Estimates, from a fitted model

# ML-estimated band gap [eV]
Cs2AgBiI4.8Cl1.2 = 2.04
CsTi0.3W1.7O6 = 3.31
Ga1.75Ni0.25Se2.8 = 1.92
Cs2Al0.03Sn0.97Br5.97 (space group Fm-3m) = 2.94
Rb2MoO3.94Cl0.06 = 4.72
In0.97Ni0.03TaO4 = 4.67
Cu6Ta0.74Ge0.26VS8 = 1.76
CsNdMn0.08Cd0.92Te3 = 1.74
Bi2Te2.94S0.06 = 0.18
C3K6P4O3 = 2.77
CdS0.4Te0.6 = 1.51
Te0.97Se0.03 = 0.36
Ga0.99In0.01P = 2.26
Cd3As1.29P0.71 (space group P4_2/nmc) = 0.20
H2Sn3.6Ti2.4O13 = 3.50
TlCrTe2 (space group P-3m1) = 0.08